crystal, space group, functional, result
Hf₃Zr₂₁Ag₄Ir₈Au₁₂, R3m, ML-r2SCAN meta-GGA, ε_2^inter(1.25 eV) 33.2
Ta₂Fe₃Ge₂B₆, Pmm2, ML-r2SCAN meta-GGA, 11 component of the elastic stiffness tensor in Voigt notation 436 GPa
Ni₂P₃Rh, P6₃/mmc, ML-r2SCAN meta-GGA, density ρ 6.74 g/cm^3
Y₇Ag₂PIr, R3m, ML-r2SCAN meta-GGA, atomic volume 26.3 Å³ per atom